compound; functional; remark; conduction-band edge of In0.125Al0.875As0.8125P0.1875 above that of Hg0.3125Zn0.6875Se [eV]
Hg0.3125Zn0.6875Se/In0.125Al0.875As0.8125P0.1875 on In0.375Al0.625As(001); ML-HSE06 + SOC; this method failed a lab check; 0.73